Estimates, from a fitted model

We take the ML-estimated electron affinity EA of MgCuS₂ to be 3.1 electron volts.
We study AlBi₂Te₂BrF₄, whose ML-estimated electron affinity E_A is 3.92 eV.